an ML model of a learned potential gives glassy Si18.1Sc18.1Ta2.3O46.1N15.4 a density of 3.6 g/cm³.